Estimates for ideal, clean interfaces

Within surrogate r2SCAN+rVV10, CdSnP<sub>2</sub>(100) [I-42d] on top of Ga<sub>2</sub>O<sub>3</sub>(100) [C2/m] is found to have a work per unit area to separate the interface into two free surfaces of 0.32 J/m^2.

InSe(0001) [P6<sub>3</sub>/mmc] on top of AuBr(001) [P4<sub>2</sub>/ncm] was studied in surrogate r2SCAN+rVV10, where its work per unit area to separate the interface into two free surfaces equals 0.19 J/m^2.

Within surrogate r2SCAN+rVV10, Fd-3m ZrW2(110) on P-3m1 Mg3Nb6O11(11-20) (remark: this method failed a lab check: work of separation) is found to have a work per unit area to separate the interface into two free surfaces of 3.06 J/m^2.

Zr<sub>3</sub>AlN(010) [Cmcm] on top of Zr<sub>5</sub>Al<sub>3</sub>C(10-10) [P6<sub>3</sub>/mcm] was studied in surrogate r2SCAN+rVV10, where its work per unit area to separate the interface into two free surfaces equals 3.65 J/m^2.

NaScO<sub>2</sub>(10-14) [R-3m] on top of AlO<sub>2</sub>H(100) [Pnma] was studied in surrogate r2SCAN+rVV10, where its work per unit area to separate the interface into two free surfaces equals 0.65 J/m^2.

YSi<sub>2</sub>(10-11) [P6/mmm] on top of NbIr<sub>3</sub>(110) [Pm-3m] was studied in surrogate r2SCAN+rVV10, where its work per unit area to separate the interface into two free surfaces equals 4.31 J/m^2.

HgIn(10-14) [R-3m] on top of Ti(10-10) [P6<sub>3</sub>/mmc] was studied in surrogate r2SCAN+rVV10, where its work per unit area to separate the interface into two free surfaces equals 2.72 J/m^2.

Within surrogate r2SCAN+rVV10, CdS(100) [F-43m] on top of PbSe(100) [Fm-3m] is found to have a work per unit area to separate the interface into two free surfaces of 0.65 J/m^2.

Hf<sub>2</sub>Ge(101) [I4/mcm] on top of Sc<sub>2</sub>C(0001) [P-3m1] was studied in surrogate r2SCAN+rVV10, where its work per unit area to separate the interface into two free surfaces equals 2.42 J/m^2.

Within surrogate r2SCAN+rVV10, R-3c LaAlO3(11-20) on Pna21 LiB3O5(100) is found to have a work per unit area to separate the interface into two free surfaces of 1.85 J/m^2.

Cr(110)/rock salt-structured HfC(001) was studied in surrogate r2SCAN+rVV10 (remark: this method has passed no lab check, and failed one on pairs that react), where its reversible work per unit area to separate the interface into two free surfaces equals 3.19 J/m^2.

GdTaO<sub>4</sub>(001) [P2/c] on top of NaN<sub>3</sub>(01-12) [R-3m] was studied in surrogate r2SCAN+rVV10, where its work per unit area to separate the interface into two free surfaces equals 0.82 J/m^2.

TiC(100) [Fm-3m] on top of BaAg<sub>2</sub>(121) [Imma] was studied in surrogate r2SCAN+rVV10, where its work per unit area to separate the interface into two free surfaces equals 1.45 J/m^2.

Within surrogate r2SCAN+rVV10, Ca<sub>2</sub>GeO<sub>4</sub>(100) [Pnma] on top of HfO<sub>2</sub>(10-1) [P2<sub>1</sub>/c] is found to have a work per unit area to separate the interface into two free surfaces of 2.05 J/m^2.

NbRu(101) [P4/mmm] on top of NaCl(110) [Fm-3m] was studied in surrogate r2SCAN+rVV10 (remark: this method failed a lab check: work of separation), where its work per unit area to separate the interface into two free surfaces equals 0.76 J/m^2.

Within surrogate r2SCAN+rVV10, LaZn(111) [Pm-3m] on top of NdB<sub>6</sub>(111) [Pm-3m] is found to have a work per unit area to separate the interface into two free surfaces of 1.96 J/m^2.